Properties predicted by machine learning for known or invented materials (not first-principles results).

When Ag2Ga4Ge (R-3m) is calculated with ML-r2SCAN, the density of states at the Fermi energy is 0.339 per eV per atom. When ordered Rb0.5Na0.5GaH4 (R-3) is calculated with ML-r²SCAN+SOC, the spin-orbit-induced spin splitting in the valence band is 0.00 meV.